Compound  Symmetry  Functional  Estimated minimum direct band gap [eV]
Ba₃I₂Br₄O₁₈  #12  ML-r2SCAN+U  3.62
Rb₂Ca₂V₂InSe₉  #1  ML-r2SCAN+rVV10  0.59
Hf₃MoN₆  #62  ML-hybrid DFT (HSE06)  1.71
LiCsMgBr₄  #74  ML-hybrid DFT (HSE06)  5.24